Estimated by a model fitted to DFT

{"compound": "zinc-blende InP", "system": "chlorine atom at an interstitial site beside tellurium on the phosphorus site", "method": "ML-predicted HSE06", "binding energy (positive if they attract) (between neutral defects) [eV]": 0.97}
{"compound": "wurtzite GaN", "system": "complex of substitutional Li on the Ga site and the Cr_i defect at nearest-neighbour separation", "method": "ML-estimated HSE06", "fixed-charge binding energy (q = -1) [eV]": 2.11}
{"compound": "ferroelectric orthorhombic HfO2", "system": "F at a site normally held by O directly beside an extra Cu atom between lattice sites", "method": "ML-HSE06", "binding energy (positive if they attract) (F_O(+1) + Cu_i(+2) → F_O–Cu_i(+3)) [eV]": -0.3}
{"compound": "bixbyite Y2O3", "system": "complex of the Lu_Y substitutional defect and Fe occupying one Y site at nearest-neighbour separation", "method": "ML-estimated HSE06", "neutral complex dissociation energy [eV]": 0.08}
{"compound": "diamond (C)", "system": "Sr at a site normally held by C directly beside substitutional B on the C site", "method": "ML-HSE06", "pair binding energy (B_C(-1) + Sr_C(+1) → B_C–Sr_C(0)) [eV]": 2.1}
{"compound": "silicon", "system": "complex of a Pt_Si substitution and a Si interstitial", "method": "ML-HSE06", "binding energy of the +1 complex [eV]": 2.32}
{"compound": "diamond-cubic Ge", "system": "Mg_Ge substitution paired with a vacancy on the germanium site", "method": "ML-estimated HSE06", "stabilization energy of the pair in Mg_Ge(-2) + v_Ge(-1) → Mg_Ge–v_Ge(-3) [eV]": 0.97}
{"compound": "sinoite (Si2N2O)", "system": "1NN complex of Be at a site normally held by Si with Lu substituting for Si", "method": "ML-HSE06", "pair binding energy for a Fermi level at the valence band's top [eV]": 1.68}
{"compound": "4H-SiC", "system": "K replacing a C atom beside an As_Si substitution", "method": "estimated HSE06", "complex binding energy, As_Si(+1) + K_C(-1) → As_Si–K_C(0) [eV]": 1.54}
{"compound": "α-quartz SiO2", "space_group": "P3221", "system": "P at an O site paired with a Cu atom at an interstitial site", "method": "ML-estimated HSE06", "pair binding energy at total charge +2 [eV]": -0.33}
{"compound": "m-ZrO2", "system": "substitutional Fe on the Zr sublattice paired with P at an O site", "method": "surrogate HSE06", "binding energy (positive if they attract) (between neutral defects) [eV]": 2.94}
{"compound": "InGaZnO4", "space_group": "P2/m", "system": "substitutional Si on the Ga site paired with one Ta atom in place of a host Zn atom at nearest-neighbour distance, an ordered alloy", "method": "surrogate HSE06", "charge-neutral pair binding energy [eV]": -0.19}